# A fitted model's guesses (not calculations)

1. trigonal Cu₈Ta in P-3m1: ML-r2SCAN bulk elastic modulus 167 GPa
2. CaMgZn2SeS3 in I-42m, interstitial H: an ML model of the study of a defect (r²SCAN+rVV10, against HSE06's band edges) (remark: further charges may be stable) defect formation energy at mid-gap under the most favorable growth conditions 1.5 eV
3. FrZn4Cd4Ge2P11 in P21, at 300 K: ML-r²SCAN+rVV10 κ_lat without phonon-isotope scattering 2.1 W/m-K
4. Ga₀.₆₈₇₅In₀.₃₁₂₅As–Al₀.₁₈₇₅In₀.₈₁₂₅P heterointerface, strained to InAs (001): ML-HSE06+SOC (remark: this method failed a lab check) valence-band offset (In₀.₃₁₂₅Ga₀.₆₈₇₅As minus In₀.₈₁₂₅Al₀.₁₈₇₅P) 0.5 eV
5. Ti2Co2GaGe3 in P63/mmc: ML-PBEsol modulus of rigidity 79 GPa
6. Ti2NbCN2 in P-3m1, (02-21) surface: ML-r2SCAN surface formation energy 2.0 J/m²
7. CaCrO₄(101) on top of MnPS₃(001): ML-r²SCAN+rVV10 with HSE06 band edges valence-band offset (CaCrO₄ minus MnPS₃) -0.1 eV
8. Cu3SiO5 in Pc, (110) surface: ML-r2SCAN surface formation energy 0.9 J/m²
9. (SnO₂)₀.₇₈₈(Ga₂O₃)₀.₁₅₂(In₂O₃)₀.₀₆₁ glass: ML-r2SCAN (remark: a learned potential made the glass) low-frequency dielectric constant 14
10. triclinic CrGd₂Nb₂O₉ in P-1: ML-r2SCAN modulus of rigidity 61 GPa
11. (HfO₂)₀.₃₈(SiO₂)₀.₃₆(TiO₂)₀.₂₆ glass: ML-r²SCAN+rVV10 (remark: a learned potential made the glass) ρ 5.3 g/cm^3
12. monoclinic As₂LiNSe₄ in P2₁/c: ML-HSE06 estimated energy band gap 2.0 eV